monoclinic Rb₆Nb₃SBr₁₂ in Cm was studied in ML-r2SCAN+rVV10, where its hole effective mass equals 7.9 m_e. S on Cl's site in Mg2BrCl3 in R-3m was studied in ML-HSE (remark: further charges may be stable), where its (+/0) CTL above the VBM equals 1.31 eV.